Estimates for ideal, clean interfaces

| formula | theory | remark | result |
|---|---|---|---|
| MnAs(10-10) [P6_3/mmc]/Ni3Sn4(20-1) [C2/m] junction | ML-r2SCAN+rVV10 | - | work of separation per unit area 1.66 J m-2 |
| Ag2O(100) [Pn-3m]/GdTaO4(11-1) [P2/c] junction | ML-r2SCAN+rVV10 | - | work of separation per unit area 1.23 J m-2 |
| In(001) [I4/mmm]/Ti2O(01-11) [P-3m1] junction | ML-r2SCAN+rVV10 | - | work of separation per unit area 1.95 J m-2 |
| Y2C(0001) [R-3m]/KO(111) [Cmce] junction | ML-r2SCAN+rVV10 | this method failed a lab check: work of separation | work of separation per unit area 0.3 J m-2 |
| Fm-3m Ca(100) on Pnma ZrPtGe(100) | ML-r2SCAN+rVV10 | - | work of separation per unit area 2.74 J m-2 |
| Ni2Si(101) [Pnma]/In(001) [I4/mmm] junction | ML-r2SCAN+rVV10 | - | work of separation per unit area 2.25 J m-2 |
| Hf3Si2(111) [P4/mbm]/SrZn2P2(10-11) [P-3m1] junction | ML-r2SCAN+rVV10 | this method failed a lab check: work of separation | work of separation per unit area 1.72 J m-2 |
| Au(110) [Fm-3m]/Co2MnSi(110) [Fm-3m] junction | ML-r2SCAN+rVV10 | - | work of separation per unit area 2.98 J m-2 |
| CoGa(110) [Pm-3m]/BiCuS2(100) [Pnma] junction | ML-r2SCAN+rVV10 | this method failed a lab check: work of separation | work of separation per unit area 1.4 J m-2 |
| YZn(100) [Pm-3m]/MoC(11-20) [P-6m2] junction | ML-r2SCAN+rVV10 | - | work of separation per unit area 3.41 J m-2 |
| MoS2(0001) [R3m]/SnS2(0001) [P-3m1] junction | ML-r2SCAN+rVV10 | - | work of separation per unit area 0.27 J m-2 |
| MoO2(101) [P4_2/mnm]/ZnS(110) [F-43m] junction | ML-r2SCAN+rVV10 | this method failed a lab check: work of separation | work of separation per unit area 0.73 J m-2 |
| ZnTe(110) [F-43m]/RbO(011) [Immm] junction | ML-r2SCAN+rVV10 | - | work of separation per unit area 0.2 J m-2 |
| Imma BaAg2(112) on Cmcm ScGe(111) | ML-r2SCAN+rVV10 | - | work of separation per unit area 1.3 J m-2 |
| HfIr3(100) [Pm-3m]/ZnSiAs2(100) [I-42d] junction | ML-r2SCAN+rVV10 | this method failed a lab check: work of separation | work of separation per unit area 3.48 J m-2 |
| LaZn5(0001) [P6/mmm]/W2C(010) [Pbcn] junction | ML-r2SCAN+rVV10 | - | work of separation per unit area 3.47 J m-2 |
| K(110) on ZrSiO4(101) (zircon structure) | ML-r2SCAN+rVV10 | this method failed a lab check: a work of adhesion's change between two substrates | interface separation energy 0.89 J m-2 |
| BiOBr(001) [P4/nmm]/CaHI(001) [P4/nmm] junction | ML-r2SCAN+rVV10 | - | work of separation per unit area 0.33 J m-2 |
| Re(0001) [P6_3/mmc]/NiSi2(111) [Fm-3m] junction | ML-r2SCAN+rVV10 | - | work of separation per unit area 3.98 J m-2 |
| P-3m1 Ta2C(0001) on P63/mmc Sm(0001) | ML-r2SCAN+rVV10 | - | work of separation per unit area 3.34 J m-2 |
| TaNi2(001) [I4/mmm]/Co2FeGa(100) [Fm-3m] junction | ML-r2SCAN+rVV10 | - | work of separation per unit area 4.52 J m-2 |
| Ni3P(110) [I-4]/LaZn(110) [Pm-3m] junction | ML-r2SCAN+rVV10 | - | work of separation per unit area 2.71 J m-2 |
| YGe(001) [Cmcm]/YAg(111) [Pm-3m] junction | ML-r2SCAN+rVV10 | - | work of separation per unit area 1.84 J m-2 |
| ZrAl3(001) [I4/mmm]/Ba2ZrS4(001) [I4/mmm] junction | ML-r2SCAN+rVV10 | this method failed a lab check: work of separation | work of separation per unit area 0.81 J m-2 |